Properties predicted by machine learning for materials that may not exist (not first-principles results):

[ML-r2SCAN+rVV10] film of CaPdF6(01-12) (R-3) on Cu2HgGeS4(110) (I-42m) (remark: this method failed a lab check): ideal work of separation = 0.59 J/m2
[ML-DFT (r2SCAN)] Ag2VSbO6 [Fm-3m], (211)-oriented surface: surface energy = 0.69 J/m2
[ML-r2SCAN+rVV10 with HSE06 band edges] K2Te(110) (Fm-3m)/SiO2(01-11) (P3221) interface, coincidence cell 3: valence band lineup (film measured from the substrate) = 4.28 eV
[ML-r2SCAN+rVV10 with HSE06 band edges] Sr-ended SrSnO3(010)–Hf(0001) interface: n-type Schottky barrier = -0.21 eV
[ML-r2SCAN with hybrid band edges] amorphous Si0.8Ga0.2O1.9 on monolayer WSe2 (remark: a learned potential made the glass; this method failed a lab check): conduction band offset (insulator relative to the semiconductor) = 1.34 eV
[ML-DFT (r2SCAN)] Rh2ZnB2 [I4/mmm]: Drude plasma energy ħΩ_p = 3.18 eV
[ML-DFT (r2SCAN)] amorphous Al53H47 (at.%, ρ = 2.042 g/cm³) (remark: a learned potential made the glass): total dielectric constant (electronic + ionic) = 11.8
[ML-r2SCAN with HSE06's shift] amorphous (HfO2)0.56(MgO)0.27(SiO2)0.17 (remark: a learned potential made the glass; this method failed a lab check): estimated Tauc gap energy ET = 5.74 eV
[ML-DFT (r2SCAN)] fcc rhodium metal, dilute Sb dopant: solution energy relative to the elemental solute = -0.50 eV
[ML-r2SCAN+rVV10] amorphous Zn0.82P0.08Al0.05La0.05O0.61N0.37 (remark: a learned potential made the glass): formation energy = -1.35 eV atom⁻¹
[ML-r2SCAN+rVV10] corundum-type Al2O3(01−12)–La(111) interface (remark: this method failed a lab check): ideal work of separation = 1.67 J/m2
[ML-hybrid DFT (HSE06)] ordered Na0.25Li0.75AlTe2 [P-4]: E_form = -0.83 eV atom⁻¹